Surrogate-model predictions for known or invented materials (not simulated directly):

Formula	Symmetry	Functional	Volume [Å³/atom]
Y₁₁BiGa₂₀O₄₈ (yttrium bismuth gallium oxide)	F222, orthorhombic	ML-DFT-HSE06	11.4